Estimates for ideal, clean interfaces

formula	method	remark	work of separation W_sep [J m⁻²]
TiAl(101) on ZnF2(100) (rutile structure)	ML-estimated r²SCAN+rVV10	this method has passed no lab check, and failed one on pairs that react	2.08
4H SiC (10-10) deposited on P-31m CaSb2O6 (11-20)	ML-estimated r²SCAN+rVV10	-	3.02
Pa-3 RuSe2 (100) deposited on P4_2/nmc ZrO2 (001)	ML-estimated r²SCAN+rVV10	-	0.33
Sr (001) coating on β-NaFeO2-type LiGaO2 (100)	ML-estimated r²SCAN+rVV10	this method failed a lab check: a work of adhesion's change between two substrates	2.23
P212121 BeO2H2(011) on Fm-3m Li2Te(111)	ML-estimated r²SCAN+rVV10	-	0.51
Pm-3m SmRh (100) deposited on Cmcm TiSi2 (010)	ML-estimated r²SCAN+rVV10	-	5.24
P2_13 RuSi (100) deposited on F-43m AlP (100)	ML-estimated r²SCAN+rVV10	-	2.68
Ibam Ti6Ge5 (010) deposited on P-3m1 CaZn2P2 (10-11)	ML-estimated r²SCAN+rVV10	this method failed a lab check: work of separation	1.16
La (111) coating on CuAl2-type Mo2B (101)	ML-estimated r²SCAN+rVV10	this method has passed no lab check, and failed one on pairs that react	3.21
P-6m2 NbN(10-10) on Fm-3m InTe(111)	ML-estimated r²SCAN+rVV10	-	0.83
Fm-3m Cs2PtCl6 (111) deposited on R-3 ScCl3 (0001)	ML-estimated r²SCAN+rVV10	-	0.17
Fm-3m NdTe (100) deposited on I4/mcm Mo5Si3 (100)	ML-estimated r²SCAN+rVV10	-	2.15